Estimates for ideal, clean interfaces

When cubic Ge(100) grown on orthorhombic BaZnOS(010) is calculated with ML-estimated r2SCAN+rVV10, the separation work is 0.69 J m-2.
When anti-Ruddlesden–Popper Ca4Bi2O(001) grown on tetragonal Cs2HgO2(001) is calculated with ML-estimated r2SCAN+rVV10, the separation work is 0.23 J m-2.
When hexagonal NbN(10-11) grown on rhombohedral Ti5Al2C3(0001) is calculated with ML-estimated r2SCAN+rVV10, the separation work is 3.9 J m-2.
We ran ML-estimated r2SCAN+rVV10 on Pm-3m TbHg(110) on P63/mmc MnSb(10-10) and found that its separation work is 2.01 J m-2.
We ran ML-estimated r2SCAN+rVV10 on R-3 MgTiO3(10-14) on F-43m CuI(110) and found that its separation work is 0.41 J m-2.
When orthorhombic BeSiN2(100) grown on orthorhombic Te2SO7(010) is calculated with ML-estimated r2SCAN+rVV10, the separation work is 0.9 J m-2.
When Fm-3m TbAs(100) on I-4 ZnAl2Te4(100) is calculated with ML-estimated r2SCAN+rVV10 (remark: this method failed a lab check: work of separation), the separation work is 0.33 J m-2.
We ran ML-estimated r2SCAN+rVV10 on a Ba(110)/thortveitite-type Y2Si2O7(111) stack (remark: this method failed a lab check: a work of adhesion's change between two substrates) and found that its ideal work of separation (W_sep) is 0.94 J m-2.
When hexagonal Pd2Si(11-21) grown on hexagonal LiPd(0001) is calculated with ML-estimated r2SCAN+rVV10, the separation work is 2.89 J m-2.
When C15 LuIr2(110) grown on cubic InAs(110) is calculated with ML-estimated r2SCAN+rVV10 (remark: this method failed a lab check: work of separation), the separation work is 2.49 J m-2.
When Fd-3m LaPt2(100) on Pm-3m AuZn(111) is calculated with ML-estimated r2SCAN+rVV10, the separation work is 2.68 J m-2.
We ran ML-estimated r2SCAN+rVV10 on orthorhombic Pt3Ge2(001) grown on monoclinic AlNbO4(001) (remark: this method failed a lab check: work of separation) and found that its separation work is 0.43 J m-2.
When Cmcm NbB(111) on F-43m BAs(110) is calculated with ML-estimated r2SCAN+rVV10 (remark: this method failed a lab check: work of separation), the separation work is 2.66 J m-2.
We ran ML-estimated r2SCAN+rVV10 on hexagonal NbAu2(10-10) grown on orthorhombic MoO3(100) (remark: this method failed a lab check: work of separation) and found that its separation work is 2.82 J m-2.
When L10 NbIr(100) grown on tetragonal YSi2(001) is calculated with ML-estimated r2SCAN+rVV10, the separation work is 4.67 J m-2.
When orthorhombic PtGe2(110) grown on chalcopyrite CuAlTe2(110) is calculated with ML-estimated r2SCAN+rVV10 (remark: this method failed a lab check: work of separation), the separation work is 0.65 J m-2.
We ran ML-estimated r2SCAN+rVV10 on rhombohedral NaTmS2(10-14) grown on cubic IrP3(100) and found that its separation work is 0.92 J m-2.
We ran ML-estimated r2SCAN+rVV10 on cubic RhSi(100) grown on orthorhombic BaSiO3(001) (remark: this method failed a lab check: work of separation) and found that its separation work is 0.78 J m-2.
When tetragonal TiAl3(001) grown on trigonal HfS2(0001) is calculated with ML-estimated r2SCAN+rVV10 (remark: this method failed a lab check: work of separation), the separation work is 1.18 J m-2.
We ran ML-estimated r2SCAN+rVV10 on P63/mcm Nb5N6(10-10) on Pm-3m LiTl(100) and found that its separation work is 2.45 J m-2.
When Fe(110) on SiO2(001) (α-cristobalite structure) is calculated with ML-estimated r2SCAN+rVV10 (remark: this method failed a lab check: a work of adhesion's change between two substrates), the ideal work of separation (W_sep) is 2.33 J m-2.
When Im-3m Na(110) on Im-3m Ta(100) is calculated with ML-estimated r2SCAN+rVV10, the separation work is 1.14 J m-2.
We ran ML-estimated r2SCAN+rVV10 on Cmcm YSi(111) on P42/mnm NiF2(100) (remark: this method failed a lab check: work of separation) and found that its separation work is 1.03 J m-2.
We ran ML-estimated r2SCAN+rVV10 on hexagonal PdTe(0001) grown on L10 MnPt(101) and found that its separation work is 2.18 J m-2.